Formula	Space group	Theory	Elastic anisotropy (universal index)
InHfIr2	I4/mmm	ML-DFT (r2SCAN)	0.41